Within ML-r2SCAN with HSE06's shift, melt-quenched amorphous Si$_{0.68}$Hf$_{0.32}$O$_{1.43}$N$_{0.38}$ (remark: a learned potential made the glass; this method failed a lab check) is found to have an estimated Tauc gap of 4.76 eV.
Within an ML model of a dielectric-dependent hybrid + SOC, the β-Ga$_{1.5}$In$_{0.5}$O$_3$/β-Ga$_{1.5}$Al$_{0.5}$O$_3$ interface on β-Ga$_2$O$_3$(010) (remark: this method failed a lab check) is found to have a hole barrier from the first layer into the second of -0.02 eV.
a Pt(111) contact to Bi$_2$Te$_3$ monolayer was studied in ML-r2SCAN+rVV10, where its unrelaxed work of separation equals 1.65 J/m².
Sc$_3$In$_3$ZrSe$_8$ (R$\bar{3}$m, #166) was studied in ML-r2SCAN+rVV10, where its hole mass equals 0.231 m_e.
Within ML-r2SCAN+rVV10 with HSE06 band edges, Al(001) on top of SrSnO$_3$(001) is found to have an electron barrier of -0.19 eV.
Within ML-r2SCAN meta-GGA, a (101)-oriented surface of Ta$_3$Ir$_2$B$_6$ (Cmmm, #65) is found to have a work function of 4.57 eV.
Within ML-r2SCAN+rVV10 with HSE06 band edges, B1 MgO(100) grown on CuBiGe$_2$(100) [I$\bar{4}$2d] is found to have a valence offset (film less substrate) of -2.63 eV.
the MgSe/AlSb$_{0.6875}$As$_{0.3125}$ interface on GaSb(110) was studied in ML-HSE06 + SOC (remark: this method failed a lab check), where its hole barrier from the first layer into the second equals -2.10 eV.
The (201) surface of BiGeSe (P213) was studied in ML-r2SCAN meta-GGA, where its surface energy equals 0.23 J/m².
amorphous Al24S58Te18 was studied in an ML model of a learned potential, where its density equals 3.18 g/cm³.
Within ML-r2SCAN+rVV10 with HSE06 band edges, cubic NaCl(100) grown on hexagonal MoTe$_2$(0001), lattice match 2 is found to have a valence offset (film less substrate) of -2.54 eV.
Within ML-r2SCAN meta-GGA, LaCa on an a-HfO$_2$ substrate (remark: a learned potential made the glass) is found to have a unrelaxed work of separation of 2.94 J/m².
orthorhombic P(010) grown on tetragonal Ba$_4$Sb$_2$O(101) was studied in ML-r2SCAN+rVV10 with HSE06 band edges, where its valence offset (film less substrate) equals -0.11 eV.
SrSnO3/NaTaO3 on AgTaO3(001) was studied in an ML model of a dielectric-dependent hybrid + SOC (remark: this method failed a lab check), where its electron barrier from the first layer into the second equals 0.05 eV.
Within ML-r2SCAN meta-GGA, melt-quenched amorphous (GeO$_2$)$_{0.86}$(HfO$_2$)$_{0.14}$ (remark: a learned potential made the glass) is found to have a static dielectric constant of 7.08.
Within ML-r2SCAN meta-GGA, Zr$_2$Co$_5$Si$_2$Bi$_3$ (R3, #146) (remark: without LO-TO splitting) is found to have a highest zone-center phonon of 366 cm⁻¹.